ML estimates for possibly hypothetical materials (not simulated directly)

## Ca3IrO6 (R-3), neutral O vacancy, O-rich
ML-r2SCAN meta-GGA results
defect formation energy: 3.44 eV

## Rb2MoO4 (Pnma), neutral O vacancy, O-rich
ML-r2SCAN meta-GGA results
defect formation energy: 4.96 eV

## LiLa2CuSe4 (Cmcm), neutral Se vacancy, Se-rich
ML-r²SCAN+rVV10 results
defect formation energy: 3.89 eV

## ScAlO3 (scandium aluminate) (I4/mcm), neutral aluminum monovacancy (V_{Al}), at the Al-rich extreme
ML-r2SCAN meta-GGA results
defect formation energy: 11.00 eV